Calculated results with some random noise added

Q: What does approximate HSE06 give for a Mg$_\text{Hf}$-Sc$_\text{Hf}$ pair in monoclinic hafnium oxide (remark: the host may rearrange around Mg_Hf–Sc_Hf(+1); the host may rearrange around Mg_Hf(+1))?
A: The association energy for Mg$_\text{Hf}^{•}$ + Sc$_\text{Hf}^{×}$ -> (Mg$_\text{Hf}$-Sc$_\text{Hf}$)$^{•}$ (positive = bound) is 0.55 eV.